Surrogate-model predictions

Within ML-predicted r2SCAN+rVV10, Fm-3m DyH2(110) on Pmmn Cu3Ge(100) is found to have a separation work of 1.7 J/m².
CaSe (100)/CsPbCl3 (100) was studied in ML-predicted r2SCAN+rVV10, where its separation work equals 0.6 J/m².
Within ML-predicted r2SCAN+rVV10, Ti5Si3 (0001)/ThN (111) is found to have a separation work of 2.9 J/m².
Cc Cu2GeSe3(010) on Fd-3m Si(100) was studied in ML-predicted r2SCAN+rVV10, where its separation work equals 1.7 J/m².
BaSiF6 (11-20)/CsS (101) was studied in ML-predicted r2SCAN+rVV10, where its separation work equals 0.3 J/m².
Within ML-predicted r2SCAN+rVV10, Co2B (101)/Fe3Si (100) is found to have a separation work of 4.6 J/m².
Os (0001) in contact with ZrSi (111) (FeB type) was studied in ML-predicted r2SCAN+rVV10 (remark: this method has passed no lab check, and failed one on pairs that react), where its ideal work of separation (W_sep) equals 4.2 J/m².
Within ML-predicted r2SCAN+rVV10, Zn (10-10)/Ag2BaGeS4 (110) (remark: this method failed a lab check: work of separation) is found to have a separation work of 1 J/m².
Pd7Se4 (010)/AuSn (10-10) was studied in ML-predicted r2SCAN+rVV10, where its separation work equals 1.9 J/m².
Fe (110)/NaBr (100) was studied in ML-predicted r2SCAN+rVV10 (remark: this method failed a lab check: work of separation), where its separation work equals 0.4 J/m².
Pnnm CuSe2(001) on P-3m1 Sm2O2Se(01-11) was studied in ML-predicted r2SCAN+rVV10 (remark: this method failed a lab check: work of separation), where its separation work equals 0.6 J/m².
Within ML-predicted r2SCAN+rVV10, Pmmn CuTe(001) on P3121 Te(10-10) (remark: this method failed a lab check: work of separation) is found to have a separation work of 0.3 J/m².
Within ML-predicted r2SCAN+rVV10, Na (100)/BaMoO4 (001) (remark: this method failed a lab check: work of separation) is found to have a separation work of 0.4 J/m².
YIr2 (110)/La2Hf2O7 (110) was studied in ML-predicted r2SCAN+rVV10 (remark: this method failed a lab check: work of separation), where its separation work equals 1.2 J/m².
P63/mmc Sr(0001) on Fm-3m Pd(100) was studied in ML-predicted r2SCAN+rVV10, where its separation work equals 3 J/m².
Within ML-predicted r2SCAN+rVV10, Mo3Si (111)/ScVO4 (100) (remark: this method failed a lab check: work of separation) is found to have a separation work of 1.8 J/m².
Within ML-predicted r2SCAN+rVV10, Pm-3m ScPt(110) on Pnma Nb2C(100) is found to have a separation work of 2.8 J/m².
TbAs (100)/BaSe (100) was studied in ML-predicted r2SCAN+rVV10 (remark: this method failed a lab check: work of separation), where its separation work equals 0.6 J/m².
In6WO12 (0001)/SrMg2Sb2 (0001) was studied in ML-predicted r2SCAN+rVV10, where its separation work equals 1 J/m².
Within ML-predicted r2SCAN+rVV10, Ir2P (110)/FeSi (110) (remark: this method failed a lab check: work of separation) is found to have a separation work of 3.5 J/m².
Within ML-predicted r2SCAN+rVV10, HfSe2 (0001)/Ba5Nb4O15 (0001) is found to have a separation work of 0.4 J/m².
Ti (0001)/Ta2Ni (110) was studied in ML-predicted r2SCAN+rVV10, where its separation work equals 5.5 J/m².
Ru (0001)/ilmenite-type CaSnO3 (01-12) was studied in ML-predicted r2SCAN+rVV10 (remark: this method failed a lab check: work of separation), where its separation work equals 1.7 J/m².
ZrPtGe (001)/TaP (103) was studied in ML-predicted r2SCAN+rVV10, where its separation work equals 2.6 J/m².
Within ML-predicted r2SCAN+rVV10, La(001) on Ta-ended Ta2N(10−11) (ε-Fe2N structure) (remark: this method has passed no lab check, and failed one on pairs that react) is found to have an ideal work of separation (W_sep) of 3.2 J/m².
F-43m GaP(111)B on R-3 SbI3(0001) was studied in ML-predicted r2SCAN+rVV10, where its separation work equals 0.4 J/m².
Within ML-predicted r2SCAN+rVV10, Nb (110) in contact with B-terminated NbB2 (0001) (aluminium diboride type) (remark: this method has passed no lab check, and failed one on pairs that react) is found to have an ideal work of separation (W_sep) of 6.2 J/m².
Within ML-predicted r2SCAN+rVV10, NiB (111)/hexagonal Co (10-11) is found to have a separation work of 4.5 J/m².
Within ML-predicted r2SCAN+rVV10, MnAl (201)/YPt3 (100) is found to have a separation work of 4.2 J/m².
Within ML-predicted r2SCAN+rVV10, Ni3Sn4 (100)/hexagonal NbN (10-11) is found to have a separation work of 3.5 J/m².
Within ML-predicted r2SCAN+rVV10, Mo2C (101)/fcc Co (110) is found to have a separation work of 4.7 J/m².
PtGe (001)/Cu2SnTe3 (010) was studied in ML-predicted r2SCAN+rVV10, where its separation work equals 1.1 J/m².